Estimated by a model fitted to DFT

{"compound": "Si-I", "system": "oxygen atom at an interstitial site beside a chromium atom at an interstitial site", "method": "ML-HSE06", "remark": "shallow levels aren't counted", "transition level above valence band (+1/0) [eV]": 1.13}
{"compound": "zinc-blende CdTe", "system": "Ag on Cd's site next to As on Te's site", "method": "surrogate HSE06", "neutral-state association energy [eV]": 0.64}
{"compound": "Si2N2O", "space_group": "Cmc21", "system": "Ba atom occupying a Si site next to F at an O site", "method": "estimated HSE06", "E_B (neutral) [eV]": 5.18}
{"compound": "monoclinic HfO2", "space_group": "P21/c", "system": "Cd_Hf-N_O complex", "method": "ML-predicted HSE06", "neutral binding energy [eV]": 3.07}
{"compound": "bixbyite In2O3", "space_group": "Ia-3", "system": "nearest-neighbor pair of a S_O substitution and Mg in place of one In atom", "method": "ML-estimated HSE06", "remark": "shallow levels aren't counted", "thermodynamic +5/+3 level above the valence band [eV]": 1.1}
{"compound": "wurtzite AlN", "system": "nearest-neighbor pair of interstitial Co and Hf at an Al site", "method": "estimated HSE06", "binding energy (positive if they attract) (Hf_Al(+1) + Co_i(+2) → Hf_Al–Co_i(+3)) [eV]": -1.09}
{"compound": "zinc-blende SiGe", "space_group": "F-43m", "system": "complex of a Ge vacancy and an extra, interstitial Be atom, an ordered alloy", "method": "ML-predicted HSE06", "complex binding energy for total charge -2 [eV]": 2.28}
{"compound": "Hf0.5Zr0.5O2 in hafnia's polar orthorhombic form, with Hf and Zr in alternate (001) planes", "system": "substitutional aluminum on the hafnium sublattice paired with the zirconium vacancy", "method": "ML-HSE06", "binding energy (positive if they attract) (between neutral defects) [eV]": 1.06}
{"compound": "β-Ga2O3", "system": "Co at an interstitial site and one S atom in place of a host O atom on neighbouring sites", "method": "ML-HSE06", "remark": "shallow levels aren't counted", "+6/+4 thermodynamic level (from VBM) [eV]": 0.69}
{"compound": "zinc-blende GaAs", "system": "Ge on the Ga sublattice paired with the Ga monovacancy at nearest-neighbour distance", "method": "estimated HSE06", "neutral-state association energy [eV]": 1.5}
{"compound": "CaF2", "space_group": "Fm-3m", "system": "Re at a site normally held by Ca adjacent to the W_Ca substitutional defect", "method": "ML-predicted HSE06", "binding energy (positive if they attract) (between neutral defects) [eV]": 1.39}
{"compound": "MgO", "space_group": "Fm-3m", "system": "Te-on-O substitution with a single Be atom replacing Mg as its nearest neighbour", "method": "ML-HSE06", "remark": "shallow levels aren't counted", "ε(+1/0) − E_V [eV]": 1.71}
{"compound": "ZnSe", "space_group": "F-43m", "system": "substitutional F on the Se sublattice diffusing with a Se vacancy, q = +3, zinc-blende", "method": "ML-HSE06", "activation energy for migration [eV]": 1.51}
{"compound": "wurtzite BeO", "space_group": "P63mc", "system": "carbon atom occupying an oxygen site next to a vacant oxygen site", "method": "ML-predicted HSE06", "binding energy (positive if they attract) (C_O(-2) + v_O(0) → C_O–v_O(-2)) [eV]": 0.59}
{"compound": "beta-Si3N4", "space_group": "P63/m", "system": "substitutional I on the N site next to substitutional Ge on the Si site", "method": "estimated HSE06", "binding energy (positive if they attract) (between neutral defects) [eV]": 1.7}
{"compound": "wurtzite GaN", "space_group": "P63mc", "system": "single As atom replacing Ga in the first coordination shell of S occupying one N site", "method": "ML-predicted HSE06", "complex binding energy with E_F at the valence band's top [eV]": -1.3}
{"compound": "anatase TiO2", "system": "nearest-neighbour configuration of one Fe atom in an interstitial position and one Re atom in place of a host Ti atom", "method": "ML-HSE06", "reaction energy gain for Re_Ti(+3) + Fe_i(+1) → Re_Ti–Fe_i(+4) [eV]": -0.4}
{"compound": "monoclinic ZrO2", "space_group": "P21/c", "system": "complex of Mg occupying one Zr site and the Si-on-O substitution at nearest-neighbour separation", "method": "surrogate HSE06", "remark": "shallow levels aren't counted", "E(+2/0) − E_VBM [eV]": 3.44}
{"compound": "α-Al2O3", "system": "complex of substitutional Be on the Al sublattice and a V_Al vacancy", "method": "ML-HSE06", "binding energy of the complex formed via Be_Al(0) + v_Al(+1) → Be_Al–v_Al(+1) [eV]": 1.05}
{"compound": "InGaZnO4", "space_group": "P2/m", "system": "In on the Zn site paired with substitutional Sc on the Zn sublattice, an ordered alloy", "method": "estimated HSE06", "binding energy for In_Zn(+1) + Sc_Zn(+1) → In_Zn–Sc_Zn(+2) [eV]": -0.3}
{"compound": "zinc-blende GaP", "system": "P interstitial beside interstitial F", "method": "ML-predicted HSE06", "binding energy (positive if they attract) (between neutral defects) [eV]": 1.77}
{"compound": "rutile GeO2", "space_group": "P42/mnm", "system": "Li on Ge's site next to Sn on Ge's site", "method": "ML-HSE06", "binding energy (positive if they attract) (Li_Ge(-1) + Sn_Ge(0) → Li_Ge–Sn_Ge(-1)) [eV]": 0.22}
{"compound": "hexagonal La2O3", "system": "Sn atom at an interstitial site with charge +2", "method": "ML-predicted r2SCAN", "diffusion barrier [eV]": 1.09}
{"compound": "YF3", "space_group": "Pnma", "system": "interstitial Cu atom carrying total charge 0, orthorhombic", "method": "ML-HSE06", "kinetic barrier to long-range diffusion [eV]": 0.71}
{"compound": "CoSi2", "space_group": "Fm-3m", "system": "vacancy-mediated F diffusion, fluorite-type, on Co's site, paired with a vacancy of Co", "method": "ML-predicted r2SCAN", "diffusion barrier [eV]": 3.08}
{"compound": "zinc-blende ZnS", "system": "Ga on the Zn site paired with a Ni interstitial", "method": "surrogate HSE06", "binding energy (positive if they attract) (Ga_Zn(+1) + Ni_i(0) → Ga_Zn–Ni_i(+1)) [eV]": 0.18}
{"compound": "diamond", "system": "O substituting for C in the first coordination shell of interstitial Li", "method": "surrogate HSE06", "binding energy (positive if they attract) (O_C(-1) + Li_i(+1) → O_C–Li_i(0)) [eV]": 4.07}
{"compound": "hafnon, HfSiO4", "system": "interstitial Mn atoms, q = +2", "method": "ML-estimated r2SCAN", "migration barrier [eV]": 0.33}
{"compound": "h-BN", "space_group": "P63/mmc", "system": "La occupying one B site and substitutional Be on the B site on neighbouring sites", "method": "ML-estimated HSE06", "fixed-charge binding energy (q = -1) [eV]": 0.22}
{"compound": "LaAlO3", "space_group": "R-3c", "system": "interstitial Hf diffusion, rhombohedral, charge +2", "method": "surrogate r2SCAN", "rate-limiting migration barrier [eV]": 2.29}
{"compound": "MoS2", "system": "+1 state of Sb on interstitial sites, bulk 2H", "method": "ML-r2SCAN", "diffusion barrier [eV]": 0.91}
{"compound": "InP", "system": "-4 state of Sr on the In site paired with a In vacancy, zinc-blende", "method": "estimated HSE06", "migration barrier [eV]": 2.07}